Learned estimates of DFT results (not calculations)

| Formula | Symmetry | Method | Debye temperature of the mean phonon frequency [K] |
|---|---|---|---|
| GaB26As27 | C2 | ML-r2SCAN+rVV10 | 826 |